Estimates, from a fitted model

Columns: ML-estimated electrical resistivity [μΩ cm]; ML-estimated bulk modulus [gigapascals]; ML-estimated atomic volume [Å³]
Cr2SiN 90 195 10.58
O0.75Pd0.25 (Fm-3m) 91 86 11.16
Tm5Co2Sn4 150 80 22.9
Cs0.475K0.475Ni1.86Se2 213 32.6 22.3
KV18Si15Ge 115 162 13.88
OOs3N2 43.2 345 10.81
Ir2NiP2 77 237 13.34
MgLi2Pt 8.0 65 14.78